* EuNiP<sub>3</sub>Pd<sub>2</sub>Sr (I-4m2): ML-r²SCAN plasma frequency 3.30 eV
* O<sub>4</sub>Rh<sub>2</sub>Tl (Pmmn): ML-r²SCAN plasma frequency 1.73 eV
* AsPdSr (I4<sub>1</sub>md): ML-r²SCAN estimated band gap 0.00 eV
* Au<sub>2</sub>BaCu<sub>3</sub> (P6/mmm): ML-PBEsol bulk modulus 93 GPa